The ML-estimated elastic constant C13 shown by BaCaHf2As4 is 51 GPa. The ML-estimated elastic constant C13 of KNaMnO4 is 10 GPa.